compound & symmetry & system & method & remark & result \\
\hline
hexagonal hafnium metal & P6$_3$/mmc, #194 & dilute solid solution of aluminum & ML-r2SCAN & - & heat of solution from its element -0.63 eV \\
rhombohedral C$_5$Cr$_4$Nb$_7$ & R3m, #160 & Nb–C antisite pair, charge: 0 & ML-r2SCAN & - & energy to exchange two nearby atoms 5.35 eV \\
monoclinic Cu$_8$Ge$_3$Hg$_4$Se$_8$TcTe$_8$ & C2, #5 & - & ML-r²SCAN+rVV10 & - & formation energy -0.15 eV/atom \\
junction between GaAsP (P content 12.5%) and Ge, pseudomorphic on GaP(001) & - & - & ML-HSE06 + spin-orbit coupling & this method failed a lab check & hole barrier from the first layer into the second -0.69 eV \\